Properties predicted by machine learning for materials that may not exist (not calculations)

According to an ML model of the study of adsorption in HSE06 (starting from r2SCAN's structures), the (101) surface of DyRh3Si2 in Imma has a HSE06 adsorption energy of S of -2.0 eV.
According to ML-r²SCAN, Hf4MnC2Tl in P-6m2 has a ħω_p of 3.1 eV.
According to ML-r2SCAN+U, a neutral O vacancy in NdBMo2S3O4 in P-1 (O-rich) has a formation energy E_f of 5.6 eV.
According to ML-r²SCAN, a dilute Mg solute in germanium (Ge) in Fm-3m has a heat of solution with respect to the pure elemental solute of 0.4 eV.
According to ML-r2SCAN+rVV10, the (0001) surface of InNbTe2 in P-6m2 has a vacuum work function of 3.8 eV.
At the ML-r²SCAN level, the (301) surface of HfRh8 in I4/mmm shows a vacuum work function of 4.9 eV.
At the ML-r2SCAN+rVV10 with HSE06 band edges level, Cmcm ZrSi2(010) on Pnma NaMgF3(001) (remark: this method failed a lab check) shows an E_c − E_F at the interface of 2.1 eV.
According to ML-r2SCAN and r2SCAN+rVV10, ordered CsNpCd0.25Hg0.75Te3 in Cmcm has a static dielectric constant of 14.
According to ML-r²SCAN, Nb5CuGeRu6Au4 in I-4m2 has a ħω_p of 2.5 eV.
According to ML-r²SCAN, Sm2OSe2 in P21/c (remark: without LO-TO splitting) has a highest Γ-point phonon frequency of 464 1/cm.
According to ML-r²SCAN, Sr3Ni2Ag3 in C2/m has a formation energy per atom of -0.1 eV atom⁻¹.
At the ML model of a learned potential level, amorphous gallium yttrium aluminum oxynitride (Y/(Ga+Y+Al) = 0.25, Al/(Ga+Y+Al) = 0.07, N/(N+O) = 0.33) shows a mass density (ρ) of 4.6 g/cm³.
According to ML-HSE, the (100) surface of C12H15N7O2 in P21/m (from the bulk band edges) has an ionisation energy of 5.9 eV.
At the ML-r²SCAN level, the (0001) surface of Li11Mg2N5 in P63/mmc shows a γ_surf of 0.7 J/m^2.
At the ML-r²SCAN level, an amorphous SiO2–HfO2 dielectric stack incorporating a layer of Ac–Tm–O with cation fractions of 50% Ac and 50% Tm (remark: a learned potential made the glass; this method failed a lab check; the HfO2 is largely crystalline) shows a ΔV_T of -0.43 V.
At the ML-r²SCAN level, magnesium orthotitanate (Mg2TiO4) in P42/mbc shows an ε_∞ (r2SCAN) of 3.8.